ML estimates (not calculations).

Task: estimate the ML-r2SCAN+D3 result for non-crystalline Ge₂₇Si₁₀Te₆₃ (remark: a learned potential made the glass).
Answer: formation energy 0.0 eV/atom

Q: What does ML-r2SCAN+D3 give for amorphous As42Si11Ga39S8 (remark: a learned potential made the glass)?
A: The formation energy is -0.4 eV/atom.

Task: estimate the ML-r2SCAN+D3 result for non-crystalline Si₁₇As₃₆Te₁₆Se₃₁ (remark: a learned potential made the glass).
Answer: formation energy -0.1 eV/atom

Task: estimate the ML-r2SCAN meta-GGA result for non-crystalline (SiO₂)₀.₉₂₅(Y₂O₃)₀.₀₇₅ (remark: a learned potential made the glass).
Answer: formation energy -3.0 eV/atom

Q: What does ML-r2SCAN+D3 give for non-crystalline Ge₃₀Sb₁₂Se₁₀S₄₈ (remark: a learned potential made the glass)?
A: The formation energy is -0.2 eV/atom.

Task: estimate the ML-r2SCAN meta-GGA result for non-crystalline (Ga₂O₃)₀.₃₇(BaO)₀.₃₇(MgO)₀.₂₆ (remark: a learned potential made the glass).
Answer: formation energy -2.5 eV/atom

Q: What does ML-r2SCAN+D3 give for non-crystalline Ge₃₀Si₈Sb₂₁Te₁₇Se₂₄ (remark: a learned potential made the glass)?
A: The formation energy is 0.0 eV/atom.

Q: What does ML-r2SCAN meta-GGA give for non-crystalline (SrO)₀.₆₀₇(SiO₂)₀.₃₄₆(La₂O₃)₀.₀₄₇ (remark: a learned potential made the glass)?
A: The formation energy is -3.2 eV/atom.

Q: What does ML-r2SCAN+D3 give for non-crystalline Ge₂₀Sb₁₈Te₆₂ (remark: a learned potential made the glass)?
A: The formation energy is 0.0 eV/atom.

Task: estimate the ML-r2SCAN+D3 result for non-crystalline Ge₁₂Si₁₅Te₇₃ (remark: a learned potential made the glass).
Answer: formation energy 0.1 eV/atom

Task: estimate the ML-r2SCAN meta-GGA result for non-crystalline Si₀.₅₄Al₀.₄₆O₁.₀₃₈N₀.₄₈₈ (remark: a learned potential made the glass).
Answer: formation energy -2.3 eV/atom

Task: estimate the ML-r2SCAN meta-GGA result for amorphous Al77Mg23 oxynitride with 14% N (remark: a learned potential made the glass).
Answer: formation energy -2.7 eV/atom

Task: estimate the ML-r2SCAN meta-GGA result for non-crystalline (SiO₂)₀.₆₃₉(Ta₂O₅)₀.₁₉(La₂O₃)₀.₁₇ (remark: a learned potential made the glass).
Answer: formation energy -3.1 eV/atom

Task: estimate the ML-r2SCAN meta-GGA result for amorphous As73Ti27 oxide (remark: a learned potential made the glass).
Answer: formation energy -2.1 eV/atom

Task: estimate the ML-r2SCAN+D3 result for amorphous Sb38Se37S25 (remark: a learned potential made the glass).
Answer: formation energy -0.2 eV/atom

Task: estimate the ML-r2SCAN meta-GGA result for non-crystalline Si₀.₈₂Al₀.₁₈O₁.₆₃₇N₀.₁₈₂ (remark: a learned potential made the glass).
Answer: formation energy -2.7 eV/atom